Surrogate-model predictions

At the ML-HSE06 level, a complex of a single Y atom replacing Hf and In at a site normally held by Hf at nearest-neighbour separation in m-HfO2 shows a binding energy of the complex formed via In_Hf(-1) + Y_Hf(-1) → In_Hf–Y_Hf(-2) of -0.15 eV.

According to surrogate HSE06, the P_Al-Li_i pair in θ-Al2O3 (C2/m) has a binding energy (Fermi level at mid-gap) of -0.87 eV.

At the ML-HSE06 level, calcium in place of one indium atom next to substitutional gallium on the indium sublattice in bixbyite In2O3 (Ia-3) shows a binding energy of the pair in charge state -1 of 0.07 eV.

According to ML-HSE06, a C_Sn substitution paired with a C interstitial in α-SnO (P4/nmm) has a binding energy (attraction positive) for C_Sn(0) + C_i(+2) → C_Sn–C_i(+2) of 2.26 eV.

At the ML-predicted HSE06 level, a single Co interstitial directly beside the Cu_i defect in Hf0.5Zr0.5O2 in hafnia's polar orthorhombic form, with Hf and Zr in alternate (001) planes shows an energy released by the reaction Co_i(0) + Cu_i(-1) → Co_i–Cu_i(-1) of 0.57 eV.

According to ML-predicted HSE06, F substituting for O in the first coordination shell of the Hf-on-Sn substitution in cassiterite (SnO2) has a binding energy of the pair in charge state +1 of 0.15 eV.

According to estimated HSE06, a nearest-neighbor pair of substitutional tantalum on the zinc sublattice and a tantalum atom occupying an indium site in InGaZnO4 (P2/m) (an ordered alloy) has a binding energy evaluated at the valence band's top of -1.29 eV.

At the surrogate HSE06 level, In at a C site beside substitutional Ga on the Si sublattice in 4H-SiC (P63mc) shows a binding energy of the 0 complex of 0.98 eV.

At the ML-predicted HSE06 level, the nearest-neighbour configuration of Ag occupying one Ga site and Br occupying one As site in zinc-blende GaAs shows a binding energy with the Fermi level at mid-gap of 1.66 eV.

According to ML-estimated HSE06, the nearest-neighbour pair of one In atom in place of a host Zr atom and the Y_Zr substitutional defect in monoclinic ZrO2 has a binding energy when E_F lies at the conduction band's bottom of -0.12 eV.

At the ML-predicted HSE06 level, As on O's site next to Hf on La's site in hexagonal La2O3 shows a neutral binding energy of 3.13 eV.

At the surrogate HSE06 level, the Pd-on-Si substitution and substitutional Sn on the Si site side by side in silicon shows a binding energy (positive if they attract) (Pd_Si(+2) + Sn_Si(0) → Pd_Si–Sn_Si(+2)) of 0.24 eV.

According to ML-estimated HSE06, a complex of one Co atom in an interstitial position and interstitial H at nearest-neighbour separation in bixbyite Y2O3 has a pair binding energy for a Fermi level at mid-gap of -0.09 eV.

At the ML-estimated HSE06 level, a Cl atom occupying an O site paired with an extra, interstitial Be atom in zircon, ZrSiO4 shows an energy released by the reaction Cl_O(+1) + Be_i(+2) → Cl_O–Be_i(+3) of -0.57 eV.

According to estimated HSE06, the N_O substitutional defect in the first coordination shell of Mn occupying one Ga site in monoclinic Ga2O3 has a binding energy (Fermi level at the host's own trapped hole's level) of -1.33 eV.

According to ML-predicted HSE06, a Si interstitial beside Se substituting for N in β-Si3N4 has a binding energy (positive if they attract) (between neutral defects) of 1.9 eV.